Properties predicted by machine learning for possibly hypothetical materials (not calculations).

MgSrP2O7 (P2_1/c, No. 14), 300 K by ML-r2SCAN meta-GGA -> lattice thermal conductivity κl in the absence of isotopic disorder 2.25 W m⁻¹ K⁻¹
Ra2Pa2O7 (Imma), at 300 K by ML-r2SCAN meta-GGA -> lattice thermal conductivity κl in the absence of isotopic disorder 1.71 W m⁻¹ K⁻¹
Al4SrSb4S (R3m, No. 160) by ML-r2SCAN meta-GGA -> average lattice thermal conductivity κL at room temperature without isotope scattering (Boltzmann transport equation, r2SCAN) 10.8 W m⁻¹ K⁻¹
TaAg3Te2Se2 (Cmm2, No. 35), 300 K by ML-r2SCAN+rVV10 -> lattice thermal conductivity κl in the absence of isotopic disorder 1.68 W m⁻¹ K⁻¹